Output of a DFT surrogate (not calculations)

Formula & Space group & Theory & Result \\
\hline
Sc$_{2}$Cu$_{4}$As$_{5}$ & No. 187 & ML-r2SCAN meta-GGA & cohesive energy E$_{c}$ 3.9 eV/atom \\
Li2TlBiBr6 & R-3 & ML-r2SCAN shifted to the HSE06 gap + spin-orbit coupling & Δn(λ → ∞) 0.03 \\
Ca$_{3}$Hf$_{8}$WO$_{21}$ & No. 19 & ML-HSE06 hybrid DFT & electronic part of the polarisability (α$_{el}$) 45 Å³ per formula unit \\
Y3Te4 & C2/m & ML-r2SCAN+rVV10 & resistivity–mean free path product along the best axis 29 ×10⁻¹⁶ Ω m² \\